Estimates, from a fitted model

For each compound: ML-estimated static dielectric constant; ML-estimated average volume per atom [Å^3]; ML-estimated band gap [eV]; ML-estimated thermal conductivity k [W/(cm K)]
Ba0.4Ca1.6HoPCe0.018O6.036 is 13.4 13.36 6.14 0.0205
Ca0.56Sr0.44MnO3 is 37.1 10.79 1.46 0.0252
Hf3TiCuS9 is 24.5 20.3 0.80 0.0145
Gd2ZrP2O2 is 27.0 17.77 1.12 0.0259
Sr4PrBi3O10 is 24.0 17.43 3.12 0.0101
Fe0.3036Ru0.0264VSe2 is 17.7 18.65 0.42 0.0226
LiHfZnPO6 is 11.6 11.13 5.81 0.0239
BaScZn3FeO7 is 14.9 13.06 2.46 0.0268
Pb0.79Cd0.21F2 is 24.9 16.05 5.41 0.0080
In1.33Ga0.67O3 is 10.9 11.98 3.30 0.110
Ga0.2Sc0.8N is 37.6 11.07 1.94 0.067
Rb6Cr5Sb2O23 is 7.0 17.52 2.16 0.0145
In1.7Sn0.3O3 is 13.8 12.58 3.52 0.058
Ni0.2GePb0.8O3 is 18.9 14.28 3.44 0.0161
In2Ag3I9 is 6.8 38.9 2.69 0.00359
MnC6O3N4H4 is 4.44 12.24 3.07 0.0266